Machine-learning estimates for real and hypothetical materials (not simulated directly)

BaMnCu13RuRh6 in P4mm, neutral Rh vacancy, Rh-rich
functional: ML-DFT-r2SCAN
formation energy E_f: 0.9 eV

CsSiS3 in P2_1, #4, neutral S-site vacancy (VS), S-rich
functional: ML-r²SCAN+rVV10
formation energy E_f: 0.9 eV

AlZr2B2 in P-6m2, #187, neutral B-site vacancy (VB), B-rich
functional: ML-DFT-r2SCAN
formation energy E_f: 2.9 eV

C4H8N2O3 in P21/c, neutral N vacancy, N-rich
functional: ML-r²SCAN+rVV10
formation energy E_f: 2.7 eV

ScLaGe in P4/nmm, #129, neutral Sc-site vacancy (VSc), Sc-rich
functional: ML-DFT-r2SCAN
formation energy E_f: 1.5 eV

Co15HfAl4 in P4/mmm, neutral Co vacancy, Co-rich
functional: ML-DFT-r2SCAN
formation energy E_f: 1.1 eV

Zr13Eu4C21 in C2/m, #12, neutral C-site vacancy (VC), C-rich
functional: ML-DFT-PBEsol
formation energy E_f: 0.5 eV

HfCd2PbO6 in R3, #146, neutral O-site vacancy (VO), O-rich
functional: ML-DFT-r2SCAN
formation energy E_f: 2.3 eV